Estimates for ideal, clean interfaces

Calculations on ZnGeAs$_2$(100) [I$\bar{4}$2d] with a Rb$_2$Se$_3$(010) [Cmc2$_1$] overlayer with surrogate r2SCAN+rVV10 yield an interface separation energy of 0.6 J/m².